Cu3Mg5TaN6 (C2) by ML-DFT-r2SCAN -> high-frequency dielectric constant ε_∞ 6.55
EuOsSi2 (P2_1/m, monoclinic) by ML-DFT-r2SCAN -> enthalpy of formation -0.69 eV per atom
amorphous Te89Y11 oxide by ML-DFT-r2SCAN (remark: a learned potential made the glass) -> energy of formation -1.63 eV per atom
amorphous La0.7Zn0.3O1.16N0.13 on SiGe3 by ML-r²SCAN with hybrid band edges (remark: a learned potential made the glass; this method failed a lab check) -> ΔE_c (insulator relative to the semiconductor) 1.76 eV
La2Zn2BN3 (Imm2, orthorhombic) by ML-DFT-HSE06 -> predicted band gap 0.00 eV
MoB/ZnO(10-10) Schottky junction by ML-r²SCAN with HSE06 band edges (remark: this method failed a lab check) -> n-SBH -0.02 eV
Ti3ZrGaGe7 (C2, monoclinic), (010) surface by ML-DFT-r2SCAN -> surface energy per unit area 1.40 J/m²
NbCr3Pd12Au3 (P-6m2) by ML-DFT-r2SCAN -> plasma frequency 2.66 eV
La10Hf5Se16S3 (Pnma, orthorhombic), (014) surface by ML-r²SCAN+rVV10 -> work function Φ 3.38 eV
Ag2BeSiS4 (I-4), Li on Be's site, in the growth that favours it most by ML-r²SCAN with HSE06 band edges (remark: further charges may be stable) -> E_form (E_F at midgap) -0.34 eV
PbTiO3/Na0.5Ag0.5TaO3 on LSAT(001) by an ML model of a dielectric-dependent hybrid with spin–orbit coupling (remark: this method failed a lab check) -> conduction band offset (second layer relative to the first layer) 0.39 eV
KNbO3/Ba0.5Pb0.5Hf0.75Sn0.25O3 interface, pseudomorphic on YScO3(001) by an ML model of a dielectric-dependent hybrid with spin–orbit coupling (remark: this method failed a lab check) -> valence band offset (first layer relative to the second layer) -0.49 eV
Ga0.1875In0.8125As/Al0.5625In0.4375As interface, pseudomorphic on InP(110) by ML-HSE06 with spin–orbit coupling (remark: this method failed a lab check) -> conduction band offset (second layer relative to the first layer) 0.64 eV
Ba2AgInO4 (P4/mmm, tetragonal) by ML-DFT-r2SCAN -> predicted band gap 1.48 eV
amorphous As21Ge17Se62 by ML-r²SCAN+D3 (remark: a learned potential made the glass) -> predicted gap without tail states 1.76 eV
VSe2/ML MoSSe (S side down) junction by ML-r²SCAN+rVV10 with HSE06 band edges (remark: this method failed a lab check) -> n-SBH 0.77 eV